ML estimates for known or invented materials:

When Pd12Ni3Sb (P4/mmm) is calculated with ML-r²SCAN, the formation energy is -0.07 eV per atom.
When (Al2O3)0.62(TiO2)0.231(SiO2)0.116(B2O3)0.033 glass is calculated with ML-r²SCAN with HSE06's shift (remark: a learned potential made the glass; this method failed a lab check), the predicted Tauc gap is 4.35 eV.
When NaZnInS3 (R3m) is calculated with ML-r²SCAN, the static dielectric constant is 11.8.
We ran ML-r²SCAN on the (11-1) surface plane of BaNi4Sb2 (P2/c, No. 13) and found that its adsorption energy of S by r2SCAN is -2.03 eV.